Estimated by a model fitted to DFT

According to estimated HSE06, a strontium atom occupying a tungsten lattice site neighboring a magnesium atom occupying a tungsten lattice site in 2H-WSe2 has a binding energy Eb for Mg_W′′ + Sr_W′ ⇌ (Mg_W-Sr_W)′′′ (positive = bound) of 0.5 eV.

According to ML-estimated HSE06, a lutetium atom occupying a gallium lattice site neighboring a lithium atom occupying a gallium lattice site in zinc blende GaSb (#216) (remark: shallow levels aren't counted) has an E(1-/2-) - E_VBM of 0.15 eV.

According to ML-predicted HSE06, the beryllium vacancy neighboring a selenium atom occupying an oxygen lattice site in wurtzite BeO (remark: shallow levels aren't counted) has an E(3+/2+) - E_VBM of 0.7 eV.

At the estimated HSE06 level, In on Hf's site next to a vacancy of O in HfO2 (Pca21) shows a binding energy Eb for In_Hf× + V_O•• ⇌ (In_Hf-V_O)•• (positive = bound) of 0.64 eV.

According to ML-HSE06, a copper interstitial neighboring the zirconium vacancy in m-ZrO2 has a binding energy Eb for V_Zr′′′′ + Cu_i•• ⇌ (V_Zr-Cu_i)′′ (positive = bound) of 3.92 eV.

According to estimated HSE06, the oxygen vacancy neighboring a carbon atom occupying a copper lattice site in cuprite (Cu2O) (remark: shallow levels aren't counted) has an E(0/1-) - E_VBM of 1.7 eV.

At the surrogate HSE06 level, Ba on C's site next to interstitial vanadium (V, which isn't a vacancy) in 3C-SiC (F-43m) (remark: shallow levels aren't counted) shows an E(1+/0) - E_VBM of 1.83 eV.

According to estimated HSE06, a copper interstitial neighboring a sulfur atom occupying a nitrogen lattice site in BN (#216) (remark: shallow levels aren't counted) has an E(3+/2+) - E_VBM of 0.36 eV.

According to estimated HSE06, Ag on C's site next to B on C's site in C (Fd-3m) (remark: shallow levels aren't counted) has an E(1-/2-) - E_VBM of 3.16 eV.

According to ML-r²SCAN, migration of the hafnium interstitial in Si (#227) (diamond-cubic, q=+2) has a migration barrier of 1.99 eV.

At the ML-predicted HSE06 level, a tantalum atom occupying a zinc lattice site neighboring a hafnium atom occupying an indium lattice site in ZnGaInO4 (#10) (ordered alloy) (remark: shallow levels aren't counted) shows an E(4+/3+) - E_VBM of 2.22 eV.

According to ML-HSE06, a zirconium atom occupying a gallium lattice site neighboring a tellurium atom occupying an arsenic lattice site in CuAu-type GaInAs2 (ordered alloy) has a binding energy Eb for Te_As• + Zr_Ga• ⇌ (Te_As-Zr_Ga)•• (positive = bound) of -0.32 eV.